Hf5 In1 Re4 (P4/mmm)
functional: ML-r²SCAN, quasi-harmonic to first order
mean linear thermal expansion coefficient at room temperature from r2SCAN: 6.4 ×10⁻⁶ K⁻¹

Ir1 Ni1 O3 (P6_3cm)
functional: ML-r²SCAN+U
α_V/3 at room temperature: 6.3 ×10⁻⁶ K⁻¹

CrIr3 (P6/mmm)
functional: ML-r²SCAN
α_V/3 at room temperature: 7.0 ×10⁻⁶ K⁻¹

B4 Fe9 Zn10 (P-42_1m)
functional: ML-r²SCAN
α_V/3 at room temperature: 13.6 ×10⁻⁶ K⁻¹

Mg3 O4 Zn1 (Cm)
functional: ML-r²SCAN
α_V/3 at room temperature: 4.8 ×10⁻⁶ K⁻¹

Cr3 Li3 O1 (Fd-3m)
functional: ML-r²SCAN
α_V/3 at room temperature: 22.1 ×10⁻⁶ K⁻¹

Al2 O6 W1 (P4_2/mnm)
functional: ML-r²SCAN, quasi-harmonic to first order
mean linear thermal expansion coefficient at room temperature from r2SCAN: 5.4 ×10⁻⁶ K⁻¹

CaLaN4 (C2)
functional: ML-r²SCAN, quasi-harmonic to first order
mean linear thermal expansion coefficient at room temperature from r2SCAN: 14.7 ×10⁻⁶ K⁻¹

nickel chromate (Cmcm)
functional: ML-r²SCAN+U
α_V/3 at room temperature: 9.2 ×10⁻⁶ K⁻¹

ScTi4N5 (P1)
functional: ML-r²SCAN, quasi-harmonic to first order
mean linear thermal expansion coefficient at room temperature from r2SCAN: 7.3 ×10⁻⁶ K⁻¹

Na4CdO3 (Fm-3m)
functional: ML-r²SCAN+rVV10, quasi-harmonic to first order
mean linear thermal expansion coefficient at room temperature from r2SCAN: 20.5 ×10⁻⁶ K⁻¹

Ir2 Ni3 (C2/m)
functional: ML-r²SCAN, quasi-harmonic to first order
mean linear thermal expansion coefficient at room temperature from r2SCAN: 9.2 ×10⁻⁶ K⁻¹

Co8 Ni5 Pt5 (I4/mmm)
functional: ML-r²SCAN, quasi-harmonic to first order
mean linear thermal expansion coefficient at room temperature from r2SCAN: 11.3 ×10⁻⁶ K⁻¹

Al1 Hg2 S4 Tl1 (I-4)
functional: ML-r²SCAN, quasi-harmonic to first order
mean linear thermal expansion coefficient at room temperature from r2SCAN: 9.5 ×10⁻⁶ K⁻¹

Nb6 Ni20 P13 (P-6)
functional: ML-r²SCAN, quasi-harmonic to first order
mean linear thermal expansion coefficient at room temperature from r2SCAN: 10.1 ×10⁻⁶ K⁻¹

N2 Rb1 V1 (R3m)
functional: ML-r²SCAN, quasi-harmonic to first order
mean linear thermal expansion coefficient at room temperature from r2SCAN: 6.9 ×10⁻⁶ K⁻¹

Ni3 O14 Sn1 Y6 (Ia-3)
functional: ML-r²SCAN
α_V/3 at room temperature: 7.6 ×10⁻⁶ K⁻¹

La2Sn2O7 (Fd-3m)
functional: ML-r²SCAN
α_V/3 at room temperature: 7.2 ×10⁻⁶ K⁻¹

Ca2 Cd1 Hg1 S4 (I-42m)
functional: ML-r²SCAN+rVV10, quasi-harmonic to first order
mean linear thermal expansion coefficient at room temperature from r2SCAN: 3.5 ×10⁻⁶ K⁻¹

Ca1 O11 Ta4 (P6_322)
functional: ML-r²SCAN
α_V/3 at room temperature: 5.0 ×10⁻⁶ K⁻¹

Ca1 Hf1 Lu2 O6 (R-3)
functional: ML-r²SCAN, quasi-harmonic to first order
mean linear thermal expansion coefficient at room temperature from r2SCAN: 6.2 ×10⁻⁶ K⁻¹

tantalum trialuminide (I4/mmm)
functional: ML-r²SCAN
α_V/3 at room temperature: 8.3 ×10⁻⁶ K⁻¹

O21 Sr9 W4 (R-3c)
functional: ML-r²SCAN, quasi-harmonic to first order
mean linear thermal expansion coefficient at room temperature from r2SCAN: 11.9 ×10⁻⁶ K⁻¹

Ta10Ga3Ge3 (P63/mcm)
functional: ML-r²SCAN
α_V/3 at room temperature: 7.2 ×10⁻⁶ K⁻¹

Hf8 Mn1 O2 Pt1 Sn4 (Pm)
functional: ML-r²SCAN, quasi-harmonic to first order
mean linear thermal expansion coefficient at room temperature from r2SCAN: 8.9 ×10⁻⁶ K⁻¹

Ce2 Mo1 Ni6 Ta8 (I4/mmm)
functional: ML-r²SCAN+rVV10, quasi-harmonic to first order
mean linear thermal expansion coefficient at room temperature from r2SCAN: 7.1 ×10⁻⁶ K⁻¹

Ta4Si3Ni9Sn3Os (I4/mcm)
functional: ML-r²SCAN
α_V/3 at room temperature: 8.7 ×10⁻⁶ K⁻¹

ruthenium monoboride (Pnma)
functional: ML-r²SCAN, quasi-harmonic to first order
mean linear thermal expansion coefficient at room temperature from r2SCAN: 5.8 ×10⁻⁶ K⁻¹

Cu1 O8 W2 Yb1 (P4_2/nmc)
functional: ML-r²SCAN, quasi-harmonic to first order
mean linear thermal expansion coefficient at room temperature from r2SCAN: 8.9 ×10⁻⁶ K⁻¹

cobalt monohydride (Cmmm)
functional: ML-r²SCAN
α_V/3 at room temperature: 12.7 ×10⁻⁶ K⁻¹

La2 Ni1 Sr1 Te5 (Pnma)
functional: ML-r²SCAN+rVV10, quasi-harmonic to first order
mean linear thermal expansion coefficient at room temperature from r2SCAN: 15.3 ×10⁻⁶ K⁻¹

CrNi3 (Pm-3m)
functional: ML-r²SCAN
α_V/3 at room temperature: 11.3 ×10⁻⁶ K⁻¹